Machine-learning estimates, not calculations

Ti$_{3}$Se$_{4}$(10$\bar{1}$0) deposited on hafnium trisulfide (001) / estimated r²SCAN+rVV10 (remark: this method failed a lab check: work of separation) / interfacial work of separation: 1.54 J m-2
Co$_{2}$AlSi$_{2}$(11$\bar{2}$0) deposited on SiC$_{2}$N$_{4}$(110) / estimated r²SCAN+rVV10 (remark: this method failed a lab check: work of separation) / interfacial work of separation: 0.7 J m-2
P-3m1 Pr2O3(0001) on R-3m RbSmO2(10-11) / estimated r²SCAN+rVV10 / interfacial work of separation: 0.73 J m-2
potassium sulfide (110) deposited on rubidium sulfide (110) / estimated r²SCAN+rVV10 / interfacial work of separation: 0.65 J m-2
film of CuZn(110) on Mg-terminated magnesium diboride (0001) / estimated r²SCAN+rVV10 (remark: this method has passed no lab check, and failed one on pairs that react) / interfacial work of separation: 2.43 J m-2
ZrRh$_{3}$(110) deposited on LaCuO$_{3}$(11$\bar{2}$0) / estimated r²SCAN+rVV10 / interfacial work of separation: 3.95 J m-2
CoPt(001) deposited on chromium tetraboride (101) / estimated r²SCAN+rVV10 / interfacial work of separation: 4.41 J m-2
Ta$_{2}$Ni(110) deposited on palladium(111) / estimated r²SCAN+rVV10 / interfacial work of separation: 5.64 J m-2
Ti$_{2}$InN(0001) deposited on BaAg$_{2}$(011) / estimated r²SCAN+rVV10 / interfacial work of separation: 2.1 J m-2
tungsten carbide (10$\bar{1}$0) deposited on cobalt distannide (110) / estimated r²SCAN+rVV10 / interfacial work of separation: 2.48 J m-2
hafnium monosilicide (210) deposited on zirconium monosilicide (010) / estimated r²SCAN+rVV10 / interfacial work of separation: 2.88 J m-2
Hf$_{5}$Si$_{3}$(10$\bar{1}$0) deposited on VIr$_{3}$(110) / estimated r²SCAN+rVV10 / interfacial work of separation: 5.77 J m-2
NdGa$_{2}$(10$\bar{1}$1) deposited on ZrW$_{2}$(100) / estimated r²SCAN+rVV10 / interfacial work of separation: 3.61 J m-2
cobalt distannide (100) deposited on trichromium silicide (110) / estimated r²SCAN+rVV10 / interfacial work of separation: 3.78 J m-2
lithium selenide (111) deposited on RbDyS$_{2}$(0001) / estimated r²SCAN+rVV10 / interfacial work of separation: 0.27 J m-2
Ba$_{2}$HfS$_{4}$(001) deposited on copper vanadium selenide (100) / estimated r²SCAN+rVV10 / interfacial work of separation: 0.77 J m-2
P6/mmm ThNi2(10-10) on Fm-3m Li2Te(110) / estimated r²SCAN+rVV10 (remark: this method failed a lab check: work of separation) / interfacial work of separation: 1.29 J m-2
rhodium monotelluride (10$\bar{1}$1) deposited on BaMg$_{2}$As$_{2}$(0001) / estimated r²SCAN+rVV10 (remark: this method failed a lab check: work of separation) / interfacial work of separation: 1.31 J m-2
YRh$_{2}$(110) deposited on palladium diantimonide (110) / estimated r²SCAN+rVV10 / interfacial work of separation: 3.12 J m-2
NiAl(110) on SiO2(111) (α-cristobalite structure) / estimated r²SCAN+rVV10 (remark: this method failed a lab check: a work of adhesion's change between two substrates) / interfacial work of separation: 0.8 J m-2
neodymium monosulfide (100) deposited on lutetium phosphate (110) / estimated r²SCAN+rVV10 (remark: this method failed a lab check: work of separation) / interfacial work of separation: 0.84 J m-2
HoMg(110) deposited on Ir$_{3}$Si(101) / estimated r²SCAN+rVV10 / interfacial work of separation: 4.14 J m-2
yttrium dihydride (111) deposited on titanium carbide (100) / estimated r²SCAN+rVV10 / interfacial work of separation: 2.16 J m-2
Zr$_{3}$Si(110) deposited on barium peroxide (001) / estimated r²SCAN+rVV10 (remark: this method failed a lab check: work of separation) / interfacial work of separation: 7.4 J m-2